Estimated by a model fitted to DFT

Crystal; Theory; Remark; Work of separation [J/m²]
TaMoN(001) deposited on Ca₂V₂O₇(100); ML-estimated r2SCAN+rVV10; this method failed a lab check: work of separation; 2.08
Fe(111) deposited on Hf₂N₂S(011̄1); ML-estimated r2SCAN+rVV10; this method failed a lab check: work of separation; 1.8
ZnGa₂O₄(100) deposited on Sr₂In₂O₅(100); ML-estimated r2SCAN+rVV10; -; 3.49
Nd(0001) deposited on Na₃P(101̄0); ML-estimated r2SCAN+rVV10; this method failed a lab check: work of separation; 0.78
ZrTe(101̄0) deposited on KZnF₃(110); ML-estimated r2SCAN+rVV10; this method failed a lab check: work of separation; 0.55
Zr(101̄1) deposited on MoSi₂(101); ML-estimated r2SCAN+rVV10; -; 4.3
I4/mmm TiAl3(001) on Fd-3m PrPt2(100); ML-estimated r2SCAN+rVV10; -; 3.85
P-3m1 AgScSe2(10-10) on I-42d CuPN2(100); ML-estimated r2SCAN+rVV10; -; 1.22
Y₃Ge₅(001) deposited on Sr₃BiN(110); ML-estimated r2SCAN+rVV10; this method failed a lab check: work of separation; 0.91
Al(111)/baddeleyite-type ZrO₂(111) interface; ML-estimated r2SCAN+rVV10; this method failed a lab check: a work of adhesion's change between two substrates; 1.15
CuSe₂(010) deposited on Ho₂O₂Se(011̄1); ML-estimated r2SCAN+rVV10; this method failed a lab check: work of separation; 0.46
ZrGe(110) deposited on SrO(100); ML-estimated r2SCAN+rVV10; this method failed a lab check: work of separation; 0.99
Im-3m Li(100) on P2/c YTaO4(010); ML-estimated r2SCAN+rVV10; this method failed a lab check: work of separation; 0.94
SrHBr(001) deposited on ScPO₄(110); ML-estimated r2SCAN+rVV10; -; 0.27
NbRuSb(100) deposited on ZnTe(110); ML-estimated r2SCAN+rVV10; -; 1.03
TiAl(101)/NbSi₂(0001) interface; ML-estimated r2SCAN+rVV10; this method has passed no lab check, and failed one on pairs that react; 4.11
rock-salt NbN(100) deposited on Ti₃SiC₂(101̄2); ML-estimated r2SCAN+rVV10; -; 3.18
VIr₃(110) deposited on Si₃Ge(110) [diamond structure (100)]; ML-estimated r2SCAN+rVV10; this method failed a lab check: work of separation; 4.24
MgF₂(100) deposited on PbTe(100); ML-estimated r2SCAN+rVV10; -; 0.37
Ru(101̄0) deposited on ScF₃(110); ML-estimated r2SCAN+rVV10; this method failed a lab check: work of separation; 0.67
Fm-3m Ir(111) on Pnma Pt3Ge2(100); ML-estimated r2SCAN+rVV10; -; 3.52
ScAl₃(111) deposited on Au(100); ML-estimated r2SCAN+rVV10; -; 3.07
TaN(101̄0) [P6̄m2] deposited on Nb(111); ML-estimated r2SCAN+rVV10; -; 3.15
Pm-3m Ti3AlC(100) on C2/m Ga4GeO8(001); ML-estimated r2SCAN+rVV10; this method failed a lab check: work of separation; 2.65